These calculated values have been blurred a little, so none is exact.

According to approximate DFT (r2SCAN), the (0/+) thermodynamic transition level above the valence band edge for As on B's site next to Si on B's site in cubic BAs (F-43m) equals 1.04 eV.
Note on a vacant silicon site neighboring arsenic substituting for silicon (Va_Si–As_Si) in alpha-quartz silicon(IV) oxide (remark: As_Si–v_Si(-1) has rearranged away from the named sites; the host may rearrange around As_Si–v_Si(-1); As_Si–v_Si(-3) may not be converged): (3-/-) thermodynamic transition level above the valence band edge with approximate DFT (r2SCAN) is 4.11 eV.
[approximate DFT (r2SCAN)] The (4+/5+) thermodynamic transition level above the valence band edge for C on O's site in beta-Ga2O3 (C2/m) (remark: C_O(+5) may not be converged) is about -0.1 eV.
Our approximate DFT (r2SCAN) estimate of the (+/2+) thermodynamic transition level above the valence band edge for C on N's site next to O on N's site in beta-Si3N4 (P63/m) is 0.5 eV.
Turning to nitrogen substituting for oxygen neighboring nitrogen substituting for oxygen (N_O–N_O) in polar orthorhombic hafnium dioxide (Pca21) (remark: N_O–N_O(+4) may not be converged), the approximate hybrid DFT (HSE06) (3+/4+) thermodynamic transition level above the valence band edge amounts to about 1.51 eV.
Density functional theory with approximate PBE0 puts the (3-/-) thermodynamic transition level above the valence band edge for an interstitial hydrogen atom neighboring a vacant germanium site (H_i–Va_Ge) in hexagonal germanium oxide (remark: v_Ge–H_i(-3) may not be converged; v_Ge–H_i can rearrange into a lower defect) at about 4.37 eV.
We consider nitrogen substituting for oxygen neighboring nitrogen substituting for oxygen (N_O–N_O) in zircon-type ZrSiO4, for which the approximate hybrid DFT (HSE06) (0/+) thermodynamic transition level above the valence band edge is 2.37 eV.
The predicted (-/0) thermodynamic transition level above the valence band edge for manganese substituting for gallium (Mn_Ga) in wurtzite gallium mononitride (P63mc), using approximate DFT (r2SCAN), is about 1.31 eV.
Our approximate PBE0 estimate of the (-/+) thermodynamic transition level above the valence band edge for niobium substituting for zirconium neighboring calcium substituting for zirconium (Nb_Zr–Ca_Zr) in monoclinic zirconium oxide (remark: the host may rearrange around Ca_Zr–Nb_Zr(+1)) is 1.49 eV.
Approximate PBE0 (0/2+) thermodynamic transition level above the valence band edge for F on O's site next to O on N's site in Si2N2O (Cmc21): about 2.6 eV.
In approximate PBE0, the (0/+) thermodynamic transition level above the valence band edge associated with N on O's site next to a vacancy of Al in alpha-Al2O3 (R-3c) (remark: N_O–v_Al(+1) can rearrange into a lower defect; N_O–v_Al can rearrange into a lower defect) is 2.72 eV.
Here the (-/0) thermodynamic transition level above the valence band edge for C on Ga's site next to F on N's site in wurtzite GaN (P63mc) (remark: the host may rearrange around C_Ga–F_N(-1); at or just beyond a band edge in HSE06) is given by approximate hybrid DFT (HSE06) as 3.7 eV.
